Formula & Space group & Case & Theory & Remark & Result \\
\hline
AlSb/Al0.25Ga0.75As0.125Sb0.875 on In0.25Al0.75As(001) & - & - & ML-HSE06 + SOC & this method failed a lab check & valence band step from Al$_{0.25}$Ga$_{0.75}$As$_{0.125}$Sb$_{0.875}$ to AlSb -0.2 eV \\
Sn$_{15}$CH$_{64}$ & No. 1 & (011) face, from the bulk band edges & ML-r2SCAN & - & IP 7.2 eV \\
tetragonal GeO$_{2}$(100) grown on tetragonal Bi$_{2}$O$_{2}$Se(112) & - & - & ML-r2SCAN+rVV10 with HSE06 band edges & - & valence band step from Bi$_{2}$O$_{2}$Se to GeO$_{2}$ -3.4 eV \\
Mn$_{2}$Zn$_{4}$PtWO$_{12}$ & No. 1 & - & ML-HSE06 & - & estimated E$_{gap}$ 2.2 eV \\
tetragonal AlInP$_{2}$(100) [zincblende (110)] grown on rhombohedral Bi$_{2}$Se$_{3}$(0001) & - & - & ML-r2SCAN+rVV10 & this method failed a lab check & work per unit area to separate the interface into two free surfaces 0.3 J/m2 \\
HfW$_{2}$ & No. 227 & (100) face & ML-r2SCAN & - & work function 4.0 eV \\
Pt(111)–Y$_{2}$SiO$_{5}$(001) interface & - & - & ML-r2SCAN+rVV10 with HSE06 band edges & - & n-type Schottky barrier 4.2 eV \\
LaZnAsP$_{2}$ & No. 2 & - & ML-r2SCAN & - & electron band mass 0.4 m₀ \\
SrCa$_{3}$ & No. 156 & - & ML-r2SCAN & - & B$_{0}$ 15 GPa \\
BaNi$_{2}$(PO$_{4}$)$_{2}$ & No. 148 & (0001) face, from the bulk band edges & ML-r2SCAN+U & - & IP 5.0 eV \\
Ba$_{2}$TlTe$_{2}$AtF$_{2}$ & No. 164 & - & ML-r2SCAN+rVV10 & - & electron band mass 0.3 m₀ \\
1L-MoSe$_{2}$ contacted by Bi(0001) & - & - & ML-r2SCAN+rVV10 & - & unrelaxed work of adhesion 0.3 J/m2 \\
hexagonal V$_{2}$AlC(0001)/monoclinic Ba$_{2}$TiO$_{4}$(001) & - & - & ML-r2SCAN+rVV10 with HSE06 band edges & this method failed a lab check & n-type Schottky barrier 2.0 eV \\
Pt$_{5}$Ge & No. 65 & (021) face & ML-r2SCAN & - & work function 5.2 eV \\
ScSnSbO$_{6}$ & No. 65 & temperature: 300 & ML-r2SCAN & - & directionally averaged lattice thermal conductivity κ$_{l}$ at 300 K for a monoisotopic composition (Peierls–Boltzmann equation, r2SCAN) 29 W/(m K) \\
SiGe (Ge content 71.875%)/Si$_{0.71875}$Ge$_{0.21875}$Sn$_{0.0625}$ interface (substrate: Si$_{0.75}$Ge$_{0.25}$(001)) & - & - & ML-HSE06 + SOC & this method failed a lab check & conduction band step from Si$_{0.28125}$Ge$_{0.71875}$ to Si$_{0.71875}$Ge$_{0.21875}$Sn$_{0.0625}$ -0.2 eV \\
amorphous Si98Ta2 oxynitride with 23% N & - & - & ML-r2SCAN & a learned potential made the glass & DC dielectric constant 4.9 \\
1L-α-In$_{2}$Se$_{3}$ (octahedral In down) contacted by Co(10-10) & - & - & ML-r2SCAN+rVV10 & - & unrelaxed work of adhesion 3.1 J/m2 \\
Ge$_{2}$IrFe$_{2}$(PO$_{4}$)$_{3}$ & No. 15 & - & ML-r2SCAN+U & - & elastic shear modulus 36 GPa \\
Sn & I41/amd & dilute Si solute & ML-r2SCAN & - & E$_{sol}$ relative to the pure solute element 0.9 eV \\
RbRaLaWO$_{6}$ & No. 216 & - & ML-r2SCAN & - & electron band mass 0.8 m₀ \\
Fe(110)–BaF$_{2}$(110) interface & - & - & ML-r2SCAN+rVV10 & this method failed a lab check & reversible work per unit area to separate the interface into two free surfaces 0.6 J/m2 \\
1L-MoSe$_{2}$ contacted by NiSi$_{2}$(110) & - & - & ML-r2SCAN+rVV10 with HSE06 band edges & this method failed a lab check & n-type Schottky barrier 1.0 eV \\
amorphous Al$_{0.81}$Ge$_{0.14}$Ti$_{0.05}$O$_{1.595}$ & - & - & ML-r2SCAN+rVV10 & a learned potential made the glass & elastic modulus (E) 149 GPa \\